These calculated values have been blurred a little, so none is exact

When Nb on Hf's site next to interstitial O in monoclinic HfO2 in P21/c is calculated with approximate HSE06 (remark: Nb_Hf–O_i(+1) is lower with its parts further apart), the (+1/−1) defect level above the top of the valence band is 2.03 eV.